## Mg₃MnSn₃RuO₈ (space group P2₁, No. 4)
ML-r²SCAN+U shifted to the HSE06 gap results
direct absorption onset at α = 1 μm⁻¹: 1.8 eV

## C4H10Cl4NbSe2 (space group P-1)
ML-r²SCAN+rVV10 shifted to the HSE06 gap results
direct absorption onset at α = 1 μm⁻¹: 2.3 eV

## Rb₄PoSe (space group P4/mmm, No. 123)
ML-r²SCAN+rVV10 shifted to the HSE06 gap results
direct absorption onset at α = 1 μm⁻¹: 2.5 eV

## C₂₈H₂₈Br₂N₂O₁₂ (space group P1̄, No. 2)
ML-r²SCAN+rVV10 shifted to the HSE06 gap results
direct absorption onset at α = 1 μm⁻¹: 3.3 eV

## Cd₂YbPaO₆ (space group P2₁/c, No. 14)
ML-r²SCAN shifted to the HSE06 gap results
direct absorption onset at α = 1 μm⁻¹: 4.5 eV

## LiTl₂InF₆ (space group Fm3̄m, No. 225)
ML-r²SCAN shifted to the HSE06 gap results
direct absorption onset at α = 1 μm⁻¹: 5.4 eV

## TiAsS₃ (space group C2/m, No. 12)
ML-r²SCAN shifted to the HSE06 gap with spin–orbit coupling results
direct absorption onset at α = 1 μm⁻¹: 1.1 eV

## LaAs2 (space group P21/c)
ML-r²SCAN shifted to the HSE06 gap results
direct absorption onset at α = 1 μm⁻¹: 1.1 eV

## Rb₃Li₂PuCl₉ (space group P3̄m1, No. 164)
ML-r²SCAN+rVV10 shifted to the HSE06 gap results
direct absorption onset at α = 1 μm⁻¹: 2.5 eV

## Ba₃Sc₂O₅Cl₂ (space group I4/mmm, No. 139)
ML-r²SCAN shifted to the HSE06 gap results
direct absorption onset at α = 1 μm⁻¹: 5.9 eV

## SrBePF (space group P4/nmm, No. 129)
ML-r²SCAN shifted to the HSE06 gap results
direct absorption onset at α = 1 μm⁻¹: 2.8 eV

## Be7Ag2SnSe7S3 (space group I4mm)
ML-r²SCAN shifted to the HSE06 gap results
direct absorption onset at α = 1 μm⁻¹: 2.2 eV

## Se₇H₁₂Br₄O₅ (space group P2₁, No. 4)
ML-r²SCAN+rVV10 shifted to the HSE06 gap results
direct absorption onset at α = 1 μm⁻¹: 3.2 eV

## Nd₂GeO₄Se (space group P2₁/c, No. 14)
ML-r²SCAN shifted to the HSE06 gap results
direct absorption onset at α = 1 μm⁻¹: 3.6 eV

## YBiTe₃ (space group R3̄m, No. 166)
ML-r²SCAN+rVV10 shifted to the HSE06 gap results
direct absorption onset at α = 1 μm⁻¹: 1.6 eV

## WOsSeS₃ (space group P6̄m2, No. 187)
ML-r²SCAN+rVV10 shifted to the HSE06 gap results
direct absorption onset at α = 1 μm⁻¹: 1.8 eV